Calculated results with some random noise added

{"compound": "CaF2", "space_group": "Fm-3m", "system": "first-neighbour pair formed by substitutional La on the Ca site and O at a site normally held by F", "method": "approximate HSE06", "remark": "the host may rearrange around La_Ca–O_F(-2); the host may rearrange around La_Ca(-1)", "binding energy (positive if they attract) (La_Ca(-1) + O_F(-1) → La_Ca–O_F(-2)) [eV]": 0.17}
{"compound": "beta-Ga2O3", "system": "Be_Ga substitution next to substitutional N on the O sublattice", "method": "approximate HSE06", "binding energy for E_F pinned at mid-gap [eV]": 0.27}
{"compound": "HfZrO4", "space_group": "Pc", "system": "nearest-neighbour configuration of the Sc-on-Hf substitution and one C atom in place of a host O atom, an ordered alloy", "method": "approximate HSE06", "binding energy (positive if they attract) (between neutral defects) [eV]": 3.14}
{"compound": "wurtzite ZnO", "system": "substitutional Ag on the Zn sublattice next to substitutional Si on the Zn sublattice", "method": "approximate HSE06", "neutral binding energy [eV]": 2.89}
{"compound": "MgO", "space_group": "Fm-3m", "system": "Sn migration by the interstitial mechanism, rock-salt, charge +4", "method": "approximate r2SCAN", "migration energy (in all three dimensions) [eV]": 3.08}
{"compound": "anatase TiO2", "system": "La on the Ti site paired with a Ti vacancy in the -5 charge state", "method": "approximate r2SCAN", "migration barrier (along [1 0 0]) [eV]": 2.41}
{"compound": "α-Al2O3", "space_group": "R-3c", "system": "nearest-neighbour configuration of Si occupying one Al site and one La atom in place of a host Al atom", "method": "approximate HSE06", "+2/+1 level below the conduction band minimum [eV]": 7.24}
{"compound": "CuAu-I ordered InGaAs2", "space_group": "P-4m2", "system": "Be substituting for Ga next to a Si atom occupying an In site, an ordered alloy", "method": "approximate HSE06", "binding energy (positive if they attract) (between neutral defects) [eV]": 1.18}
{"compound": "zinc-blende GaP", "system": "complex of substitutional O on the P site and a vacancy on the Ga sublattice at nearest-neighbour separation", "method": "approximate HSE06", "ε(-1/-2) referenced to the valence band edge [eV]": 1.32}
{"compound": "Ir", "system": "substitutional Sn on the Ir sublattice diffusing with a Ir vacancy, fcc", "method": "approximate r2SCAN", "migration enthalpy (in all three dimensions) [eV]": 3.24}
{"compound": "monoclinic HfO2", "system": "nearest-neighbour configuration of S substituting for O and Al on the Hf sublattice", "method": "approximate HSE06", "remark": "a level of Al_Hf–S_O may be missing", "energy released by the reaction Al_Hf(-1) + S_O(+4) → Al_Hf–S_O(+3) [eV]": 3.49}
{"compound": "crystalline InGaZnO4, with Ga and Zn ordered in rows", "system": "nearest-neighbor pair of zinc in place of one gallium atom and a N_O substitution", "method": "approximate HSE06", "E_B (neutral) [eV]": 0.58}